Estimates, from a fitted model

Columns: ML-estimated shear modulus [GPa]; ML-estimated thermal conductivity [W/(cm K)]; ML-estimated Debye temperature Θ_D [K]; ML-estimated bulk modulus B [GPa]
Nd2BaHo2Se7: 30 0.0093 225 60
FeAsH₆CNO₅: 15 0.0137 353 35.2
Ba3Zr2Te7: 20 0.0052 178 40.8
SrLi4SO6: 34 0.0180 497 62
trigonal Mg₃O₂ [P-3m1]: 73 0.304 728 114
V₀.₀₅Nb₀.₉₅: 36 0.352 270 172
hexagonal MoC [P-6m2]: 250 1.43 784 357
Ni₃B₄: 120 0.346 681 241
DyYSb₂: 40 0.138 251 61
MnNi₂C₂O₈: 65 0.0396 566 122
N0.84P0.16: 9 0.070 279 11.8
trigonal Pt₀.₀₈Ti₀.₉₂S₂ [P-3m1]: 29 0.0488 318 48.1